* tetragonal FeNi (001) with a tetragonal indium bismuthide (001) overlayer: ML-r2SCAN+rVV10 (remark: this method failed a lab check) separation work 2.09 J/m2
* orthorhombic barium metasilicate (001) with a titanium dioxide (112) [I41/amd] overlayer: ML-r2SCAN+rVV10 (remark: this method failed a lab check) separation work 0.91 J/m2
* tetragonal silver indium telluride (001) with a cubic MgAg (100) overlayer: ML-r2SCAN+rVV10 (remark: this method failed a lab check) separation work 1.48 J/m2
* Fm-3m Au(111) on Fm-3m Au(111), fit 2: ML-r2SCAN+rVV10 (remark: this method failed a lab check) separation work 2.35 J/m2
* hexagonal gallium(II) sulfide (0001) with an orthorhombic ditungsten carbide (111) overlayer: ML-r2SCAN+rVV10 (remark: this method failed a lab check) separation work 1.27 J/m2
* I4/mcm TlSe(100) on Pm-3m Mg3NF3(100): ML-r2SCAN+rVV10 (remark: this method failed a lab check) separation work 0.43 J/m2
* tantalum nitride (10-10) [P-6m2] with a tetragonal V8N (100) overlayer: ML-r2SCAN+rVV10 (remark: this method failed a lab check) separation work 4.96 J/m2
* rhombohedral gallium germanium telluride (0001) with a cubic potassium selenide (110) overlayer: ML-r2SCAN+rVV10 (remark: this method failed a lab check) separation work 0.24 J/m2
* tetragonal silver indium sulfide (101) with a cubic cobalt aluminide (100) overlayer: ML-r2SCAN+rVV10 (remark: this method failed a lab check) separation work 2.98 J/m2
* monoclinic alumina (100) with a tetragonal dicobalt boride (101) overlayer: ML-r2SCAN+rVV10 (remark: this method failed a lab check) separation work 1.00 J/m2
* Pm-3m TiRe(100) on R-3m B6O(0001), fit 3: ML-r2SCAN+rVV10 (remark: this method failed a lab check) separation work 5.27 J/m2
* monoclinic zinc tungstate (010) with a hexagonal gallium(II) sulfide (0001) overlayer: ML-r2SCAN+rVV10 (remark: this method failed a lab check) separation work 0.33 J/m2
* monoclinic ditellurium pentoxide (001) with a hexagonal CaIn2P2 (0001) overlayer: ML-r2SCAN+rVV10 (remark: this method failed a lab check) separation work 1.61 J/m2
* cubic gallium nitride (100) with a cubic calcium sulfide (100) overlayer: ML-r2SCAN+rVV10 (remark: this method failed a lab check) separation work 1.82 J/m2
* cubic HfW2 (111) with a tetragonal Hf3Si2 (100) overlayer: ML-r2SCAN+rVV10 (remark: this method failed a lab check) separation work 5.31 J/m2
* C2/m NbSb2(20-1) on Pmmn Cu3Sn(021): ML-r2SCAN+rVV10 (remark: this method failed a lab check) separation work 1.49 J/m2
* Fm-3m ZrN(100) on P3221 GeO2(10-10): ML-r2SCAN+rVV10 (remark: this method failed a lab check) separation work 3.01 J/m2
* hexagonal silicon nitride (0001) with an indium monoselenide (0001) [P63/mmc] overlayer: ML-r2SCAN+rVV10 (remark: this method failed a lab check) separation work 0.50 J/m2
* rhombohedral KPrS2 (0001) with a tetragonal SrCu2O2 (100) overlayer: ML-r2SCAN+rVV10 (remark: this method failed a lab check) separation work 0.62 J/m2
* rhombohedral barium hexafluorostannate (11-20) with an orthorhombic AlGaN2 (010) [wurtzite (10-10)] overlayer: ML-r2SCAN+rVV10 (remark: this method failed a lab check) separation work 0.90 J/m2
* tetragonal copper zinc germanium sulfide (001) with a cubic tantalum carbide (100) overlayer: ML-r2SCAN+rVV10 (remark: this method failed a lab check) separation work 1.06 J/m2
* hexagonal tungsten disulfide (0001) with a hexagonal ZrNi3 (10-11) overlayer: ML-r2SCAN+rVV10 (remark: this method failed a lab check) separation work 1.52 J/m2
* C2/c Ta6S(10-1) on P4/nmm LaOBr(001): ML-r2SCAN+rVV10 (remark: this method failed a lab check) separation work 0.55 J/m2
* rhombohedral boron (11-20) with a monoclinic lead sesquioxide (10-1) overlayer: ML-r2SCAN+rVV10 (remark: this method failed a lab check) separation work 3.28 J/m2
* Fm-3m CsH(100) on I4/mmm Ba2ZrO4(110): ML-r2SCAN+rVV10 (remark: this method failed a lab check) separation work 0.55 J/m2
* cubic silicon (110) with a monoclinic zinc metavanadate (001) overlayer, lattice match 2: ML-r2SCAN+rVV10 (remark: this method failed a lab check) separation work 1.23 J/m2
* tetragonal BST50 (110) [perovskite (100)] with a monoclinic tantalum triselenide (001) overlayer: ML-r2SCAN+rVV10 (remark: this method failed a lab check) separation work 0.45 J/m2
* orthorhombic copper antimony disulfide (001) with a cubic TiTc (100) overlayer: ML-r2SCAN+rVV10 (remark: this method failed a lab check) separation work 3.59 J/m2
* monoclinic indium disilicate (110) with a tetragonal Zr3GeO8 (001) overlayer: ML-r2SCAN+rVV10 (remark: this method failed a lab check) separation work 1.65 J/m2
* cubic boron arsenide (110) with a tetragonal cadmium tin phosphide (101) overlayer: ML-r2SCAN+rVV10 (remark: this method failed a lab check) separation work 1.07 J/m2
* Pnma IrSi(011) on Pm-3m SmRh(111): ML-r2SCAN+rVV10 (remark: this method failed a lab check) separation work 3.67 J/m2
* cubic magnesium aluminate (111) with a tetragonal bismuth oxyselenide (112) overlayer: ML-r2SCAN+rVV10 (remark: this method failed a lab check) separation work 2.34 J/m2